# A fitted model's guesses for possibly hypothetical materials

We ran ML-r2SCAN+U on the (001) surface of Ni3Se4O10Br2 (C2/m) (from the bulk band edges) and found that its ionization potential is 6.69 eV.
When Be4Ga2CuAuSe8 (I-42m) is calculated with ML-r2SCAN and r2SCAN+rVV10, the electronic permittivity is 7.47.
We ran ML-r2SCAN on a learned potential's paths on Ni vacancy migration in Ni7Os (No. 229) (path: the easiest) and found that its migration barrier is 1.07 eV.
When the In (101)/single-layer PtTe2 junction is calculated with ML-r2SCAN+rVV10, the unrelaxed work of separation is 0.57 J/m².
We ran ML-r2SCAN, quasi-harmonic to first order on MnCrO3 (No. 9) and found that its mean linear thermal expansion at 300 K by r2SCAN is 6.4 10⁻⁶/K.
We ran ML-r2SCAN+rVV10 on a-GeTeSe (atomic ratio Ge:Te:Se = 9:21:70) (remark: a learned potential made the glass) and found that its Young's modulus is 14.4 GPa.
When Mg3Sc3AlIr (No. 229) is calculated with ML-r2SCAN, the estimated band gap is 0.00 eV.
When BiSb3O4(PO4)4 (No. 146) is calculated with ML-HSE06, the estimated band gap is 3.02 eV.